{"compound": "Os(0001)/ZrO2(110) (polar orthorhombic hafnia type)", "method": "ML-r2SCAN+rVV10", "remark": "this method failed a lab check", "work of separation [J/m2]": 1.90}
{"compound": "Ir(001) on Li2O(111) (antifluorite structure)", "method": "ML-r2SCAN+rVV10", "remark": "this method failed a lab check", "work of separation [J/m2]": 1.17}
{"compound": "Rh(111) on Ti5Si3(10−10) (Mn5Si3 structure)", "method": "ML-r2SCAN+rVV10", "remark": "this method failed a lab check", "work of separation [J/m2]": 5.35}
{"compound": "Ce(001)/ZrO2(001) (baddeleyite type)", "method": "ML-r2SCAN+rVV10", "remark": "this method failed a lab check", "work of separation [J/m2]": 2.09}
{"compound": "Ag(111) on Sc2O3(110) (bixbyite structure)", "method": "ML-r2SCAN+rVV10", "remark": "this method failed a lab check", "work of separation [J/m2]": 0.82}
{"compound": "Mo(110) on LiYF4(101) (scheelite structure)", "method": "ML-r2SCAN+rVV10", "remark": "this method failed a lab check", "work of separation [J/m2]": 0.63}
{"compound": "Rh(001) on MoC(10−11) (tungsten carbide structure)", "method": "ML-r2SCAN+rVV10", "remark": "this method failed a lab check", "work of separation [J/m2]": 4.94}
{"compound": "Sn(100)/rock salt-type VN(110)", "method": "ML-r2SCAN+rVV10", "remark": "this method failed a lab check", "work of separation [J/m2]": 1.78}
{"compound": "Li(110)/SiO2(001) (α-cristobalite type)", "method": "ML-r2SCAN+rVV10", "remark": "this method failed a lab check", "work of separation [J/m2]": 2.38}
{"compound": "Rh(111)/TaN-terminated ε-Fe2N-type Ta2N(−12−11)", "method": "ML-r2SCAN+rVV10", "remark": "this method failed a lab check", "work of separation [J/m2]": 5.09}
{"compound": "Fe(110)/Nb-terminated 211 MAX-type Nb2AlC(0001)", "method": "ML-r2SCAN+rVV10", "remark": "this method failed a lab check", "work of separation [J/m2]": 5.06}
{"compound": "Tl(0001)/Ti-terminated 211 MAX-type Ti2SC(0001)", "method": "ML-r2SCAN+rVV10", "remark": "this method failed a lab check", "work of separation [J/m2]": 2.44}
{"compound": "Pd(001)/C-terminated antiperovskite-type Ti3AlC(001)", "method": "ML-r2SCAN+rVV10", "remark": "this method failed a lab check", "work of separation [J/m2]": 4.55}
{"compound": "Ni(111)/B-type pentoxide-type Ta2O5(100)", "method": "ML-r2SCAN+rVV10", "remark": "this method failed a lab check", "work of separation [J/m2]": 1.23}
{"compound": "Sb(0001)/CrB-type VB(101)", "method": "ML-r2SCAN+rVV10", "remark": "this method failed a lab check", "work of separation [J/m2]": 1.52}
{"compound": "Cu(001)/fluorite-type CaF2(110)", "method": "ML-r2SCAN+rVV10", "remark": "this method failed a lab check", "work of separation [J/m2]": 0.53}
{"compound": "Ru(0001)/rock salt-type KBr(110)", "method": "ML-r2SCAN+rVV10", "remark": "this method failed a lab check", "work of separation [J/m2]": 0.58}
{"compound": "Fe(110)/baryte-type BaSO4(001)", "method": "ML-r2SCAN+rVV10", "remark": "this method failed a lab check", "work of separation [J/m2]": 0.59}
{"compound": "Au(001)/TiSi-terminated Mn5Si3-type Ti5Si3(10−11)", "method": "ML-r2SCAN+rVV10", "remark": "this method failed a lab check", "work of separation [J/m2]": 3.24}
{"compound": "Sn(100)/C-terminated antiperovskite-type Ti3AlC(001)", "method": "ML-r2SCAN+rVV10", "remark": "this method failed a lab check", "work of separation [J/m2]": 1.85}
{"compound": "Ag(111)/La-terminated X1 oxyorthosilicate-type La2SiO5(010)", "method": "ML-r2SCAN+rVV10", "remark": "this method failed a lab check", "work of separation [J/m2]": 0.69}
{"compound": "Ta(110)/rhenium trioxide-type ReO3(110)", "method": "ML-r2SCAN+rVV10", "remark": "this method failed a lab check", "work of separation [J/m2]": 4.11}
{"compound": "Ti(0001)/SiO2(100) (rutile type)", "method": "ML-r2SCAN+rVV10", "remark": "this method failed a lab check", "work of separation [J/m2]": 1.82}
{"compound": "Al3Sc(111) on Ta2O5(100) (B-type pentoxide structure)", "method": "ML-r2SCAN+rVV10", "remark": "this method failed a lab check", "work of separation [J/m2]": 1.19}
{"compound": "Cr(110) on PdCoO2(01−12) (delafossite structure)", "method": "ML-r2SCAN+rVV10", "remark": "this method failed a lab check", "work of separation [J/m2]": 3.45}
{"compound": "Bi(0001)/caesium chloride-type RuSi(110)", "method": "ML-r2SCAN+rVV10", "remark": "this method failed a lab check", "work of separation [J/m2]": 1.04}
{"compound": "Bi(0001)/pseudobrookite-type Ta3N5(011)", "method": "ML-r2SCAN+rVV10", "remark": "this method failed a lab check", "work of separation [J/m2]": 0.45}
{"compound": "Al3Sc(111)/Zr-terminated aluminium diboride-type ZrB2(0001)", "method": "ML-r2SCAN+rVV10", "remark": "this method failed a lab check", "work of separation [J/m2]": 3.48}
{"compound": "TiAl(101)/HfO2(101) (tetragonal zirconia type)", "method": "ML-r2SCAN+rVV10", "remark": "this method failed a lab check", "work of separation [J/m2]": 1.66}
{"compound": "Na(110)/rock salt-type KBr(110)", "method": "ML-r2SCAN+rVV10", "remark": "this method failed a lab check", "work of separation [J/m2]": 0.23}
{"compound": "CuAu(101)/C(0001) (graphite type)", "method": "ML-r2SCAN+rVV10", "remark": "this method failed a lab check", "work of separation [J/m2]": 0.47}
{"compound": "Co(0001)/Ti-terminated 211 MAX-type Ti2GaC(0001)", "method": "ML-r2SCAN+rVV10", "remark": "this method failed a lab check", "work of separation [J/m2]": 5.06}